Crystal & Symmetry & System & Functional & Remark & Result \\
\hline
TaO(PO4) & P4/n & interstitial O & ML-HSE06 & further charges may be stable & transition level above valence band (+1/0) 1.8 eV \\
(10-1)-oriented monoclinic TlBi$_2$Te$_4$I surface & C2/m & - & ML-r2SCAN+rVV10 & - & surface energy 0.3 J/m² \\